Neural-network predictions for real and hypothetical materials (not first-principles results):

When calcium-site lithium (Li_Ca) in CaGeO3 (Pnma) is calculated with ML-r2SCAN with HSE06 band edges (remark: further charges may be stable), the (0/-1) level relative to the valence band maximum is 0.96 eV. When bismuth-site carbon (C_Bi) in Y3BiO7 (P-1) is calculated with ML-HSE06 (remark: further charges may be stable), the (0/-1) level relative to the valence band maximum is 1.30 eV.